ML estimates for possibly hypothetical materials.

Q: What does ML-HSE06 give for Co3RhSn3Ga3Te6 (space group R3, rhombohedral)?
A: The estimated direct band gap is 0.8 eV.

Q: What does ML-r2SCAN+U give for Ni8AlB15O32 (space group P1, triclinic)?
A: The estimated direct band gap is 3.7 eV.

Task: estimate the ML-r2SCAN+rVV10 result for Mg2Sb3(BF4)4F9 (space group P1, triclinic).
Answer: estimated direct band gap 5.8 eV

Task: estimate the ML-r2SCAN+rVV10 result for ordered K0.75Rb0.25O2 (space group I-42m, tetragonal).
Answer: estimated direct band gap 0.8 eV

Task: estimate the ML-HSE06 result for AuCrS2 (space group R-3m, rhombohedral).
Answer: estimated direct band gap 2.6 eV

Q: What does ML-HSE06 give for BiTeSe2 (space group P1, triclinic)?
A: The estimated direct band gap is 0.9 eV.

Q: What does ML-GW (G0W0@r2SCAN) give for Cu2Mn2TeSe3 (space group Ima2, orthorhombic)?
A: The estimated direct band gap is 1.3 eV.

Q: What does ML-r²SCAN give for BaCdAsH (space group R-3m, rhombohedral)?
A: The estimated direct band gap is 1.3 eV.

Q: What does ML-r2SCAN+U give for Na4Li6TiAl3O11 (space group C2, monoclinic)?
A: The estimated direct band gap is 1.6 eV.

Q: What does ML-r²SCAN give for Li4US5 (space group I4/m)?
A: The estimated direct band gap is 1.1 eV.

Q: What does ML-r²SCAN give for FrAm(SeO4)2 (space group P-1, triclinic)?
A: The estimated direct band gap is 0.7 eV.

Task: estimate the ML-r²SCAN result for CuPSe4 (space group P21/m).
Answer: estimated direct band gap 0.6 eV

Task: estimate the ML-r²SCAN result for La2NiHfO6 (space group P21/c).
Answer: estimated direct band gap 3.5 eV

Task: estimate the ML-HSE06 result for cesium manganese trifluoride (space group P63/mmc, hexagonal).
Answer: estimated direct band gap 5.6 eV

Task: estimate the ML-HSE06 result for Sc2S2Se (space group Immm, orthorhombic).
Answer: estimated direct band gap 2.5 eV

Task: estimate the ML-HSE06 result for MnGa2Cl4 (space group P21/c, monoclinic).
Answer: estimated direct band gap 4.0 eV

Task: estimate the ML-r2SCAN+U result for BaYCrO4 (space group I4mm, tetragonal).
Answer: estimated direct band gap 2.6 eV

Task: estimate the ML-r²SCAN result for double perovskite Ba2CaTeO6.
Answer: estimated direct band gap 4.3 eV

Q: What does ML-HSE06 give for C13H9NpCl3N (space group P-1, triclinic)?
A: The estimated direct band gap is 2.8 eV.

Task: estimate the ML-HSE06 result for C11H13Cl2N3ORu (space group P-1, triclinic).
Answer: estimated direct band gap 3.5 eV

Task: estimate the ML-r2SCAN+rVV10 result for Ba3Sr3Sc2Sb6 (space group Iba2, orthorhombic).
Answer: estimated direct band gap 1.1 eV

Task: estimate the ML-r2SCAN+rVV10 result for N21H14O2Pt (space group P21, monoclinic).
Answer: estimated direct band gap 1.3 eV

Q: What does ML-GW (G0W0@r2SCAN) give for Co2SnS4 (space group Cmmm, orthorhombic)?
A: The estimated direct band gap is 0.9 eV.

Q: What does ML-r2SCAN+rVV10 give for AgCdInSe3 (space group C2221, orthorhombic)?
A: The estimated direct band gap is 0.5 eV.

Q: What does ML-HSE06 give for Fr4TlTeF11 (space group Cmm2, orthorhombic)?
A: The estimated direct band gap is 4.5 eV.

Q: What does ML-r2SCAN+rVV10 give for MgInSbSe (space group R3m, rhombohedral)?
A: The estimated direct band gap is 0.6 eV.

Q: What does ML-r2SCAN+rVV10 give for B24H32N2O4 (space group P-1, triclinic)?
A: The estimated direct band gap is 4.4 eV.

Q: What does ML-HSE06 give for BaInNb2N5 (space group P63/mmc, hexagonal)?
A: The estimated direct band gap is 1.7 eV.

Q: What does ML-r2SCAN+rVV10 give for Ba6O5S (space group C2/m, monoclinic)?
A: The estimated direct band gap is 2.5 eV.

Task: estimate the ML-GW (G0W0@r2SCAN) result for MgCdSn2N4 (space group I-4).
Answer: estimated direct band gap 1.4 eV

Q: What does ML-r²SCAN give for AuSbS2 (space group C2/c)?
A: The estimated direct band gap is 1.7 eV.

Q: What does ML-HSE06 give for ordered Sr0.2Ca0.8O (space group C2/m, monoclinic)?
A: The estimated direct band gap is 5.5 eV.